Machine-learning estimates, not calculations

ML-r2SCAN+rVV10 gives P63/mmc Ti2AlN(0001) on Pm-3m Sr3SnO(100) a W_sep of 2.09 J m⁻². ML-r2SCAN+rVV10 predicts that cubic V(100) on top of tetragonal Ni3P(100) has a W_sep of 5.08 J m⁻². ML-r2SCAN+rVV10 gives cubic TmIn3(100) on top of orthorhombic ScSi(111) a W_sep of 1.88 J m⁻². ML-r2SCAN+rVV10 gives cubic LaMg(110) on top of tetragonal InGaP2(112) [zincblende (110)] (remark: this method failed a lab check: work of separation) a W_sep of 2.23 J m⁻².